compound  symmetry  functional  remark  result
β-Al0.25In0.5Ga1.25O3/β-Ga0.75Al1.25O3 heterostructure (substrate: β-Al0.25Ga1.75O3(001))  -  an ML model of a dielectric-dependent hybrid+SOC  this method failed a lab check  electron barrier from the first layer into the second 1.34 eV
monolayer WSSe (S side down) on Tl(0001)  -  ML-r2SCAN+rVV10  -  unrelaxed work of separation 0.45 J/m²
2L-V3Te8  -  ML-r2SCAN+rVV10  this method failed a lab check  work of separation 0.366 J/m²
NbRh3(110)/iridium triphosphide (100) Schottky contact  -  ML-r2SCAN+rVV10 with HSE06 band edges  this method failed a lab check  electron barrier 1.08 eV
Ti12H12BrNO5  No. 4  ML-r2SCAN+rVV10  -  estimated band gap 0.00 eV
Y2Mn4Tl4As2Rh15  Fddd  ML-r²SCAN  -  formation energy -0.39 eV per atom
molybdenum phosphide (10-11)/MgSe2(100) Schottky contact  -  ML-r2SCAN+rVV10 with HSE06 band edges  this method failed a lab check  electron barrier 1.63 eV
LaHfN2(100)  No. 227  ML-RPBE  -  adsorption energy of N by RPBE 0.23 eV